Machine-learning estimates, not calculations

| Formula | Functional | Remark | Work of separation [J/m²] |
|---|---|---|---|
| cubic NbC(100)/cubic Ir(100) stack | surrogate r2SCAN+rVV10 | - | 3.6 |
| cubic Laves phase PrPt₂(111)/hexagonal TaS₂(0001) stack | surrogate r2SCAN+rVV10 | - | 2.3 |
| 1T'-MoTe₂(001)/cubic DyH₂(110) stack | surrogate r2SCAN+rVV10 | - | 1 |
| cubic YMg(100)/rock-salt HoN(100) stack | surrogate r2SCAN+rVV10 | this method failed a lab check: work of separation | 2 |
| R-3m Bi2Te3(0001) on Pm-3m SrTiO3(110) | surrogate r2SCAN+rVV10 | - | 0.3 |
| cubic BaNbO₃(100)/orthorhombic Pb₂OClF(010) stack | surrogate r2SCAN+rVV10 | this method failed a lab check: work of separation | 0.7 |
| orthorhombic CuTe(001)/hexagonal AlN(101̄0) stack | surrogate r2SCAN+rVV10 | this method failed a lab check: work of separation | 0.4 |
| rhombohedral NiS(112̄0)/tetragonal CuAlSe₂(110) stack | surrogate r2SCAN+rVV10 | this method failed a lab check: work of separation | 1 |
| fcc Cu(110)/tetragonal NbP(001) stack | surrogate r2SCAN+rVV10 | - | 3.7 |
| fcc Cu(100)/orthorhombic SrZrO₃(001) stack | surrogate r2SCAN+rVV10 | this method failed a lab check: work of separation | 1.2 |
| Pnma IrSi(010) on I4/mcm CsN3(100) | surrogate r2SCAN+rVV10 | this method failed a lab check: work of separation | 1 |
| CdSb-type ZnAs(100)/tetragonal WO₃(001) stack | surrogate r2SCAN+rVV10 | - | 1 |
| Fm-3m Cu(110) on I41/amd Sn(110) | surrogate r2SCAN+rVV10 | - | 2.3 |
| P-62m TaN(10-11) on Pmmn Cu3Al(001) | surrogate r2SCAN+rVV10 | - | 2.4 |
| tetragonal Ta₃B₂(100)/tetragonal Zr₅Te₄(110) stack | surrogate r2SCAN+rVV10 | - | 2.1 |
| Immm V3B4(001) on P-4m2 InGaAs2(001) [zincblende (100)] | surrogate r2SCAN+rVV10 | this method failed a lab check: work of separation | 2.6 |
| Cmcm LaRh(010) on P42/nmc HfO2(001) | surrogate r2SCAN+rVV10 | this method failed a lab check: work of separation | 1.2 |
| cubic LaSe(100)/orthorhombic ScSi(010) stack | surrogate r2SCAN+rVV10 | - | 1 |
| Fm-3m Li2O(111) on C2/m AlNbO4(001) | surrogate r2SCAN+rVV10 | - | 0.9 |
| orthorhombic Rh₂S₃(100)/tetragonal SrHBr(001) stack | surrogate r2SCAN+rVV10 | - | 0.6 |
| cubic CdSe(100)/rock-salt MgO(100) stack | surrogate r2SCAN+rVV10 | - | 0.6 |
| Pm-3m TbZn(110) on Pnma Sr3GeO(100) | surrogate r2SCAN+rVV10 | this method failed a lab check: work of separation | 1.1 |
| bcc Ta(100)/half-Heusler YPtSb(100) stack | surrogate r2SCAN+rVV10 | this method failed a lab check: work of separation | 2.8 |
| hexagonal MoTe₂(0001)/hexagonal CaAgAs(0001) stack | surrogate r2SCAN+rVV10 | - | 0.5 |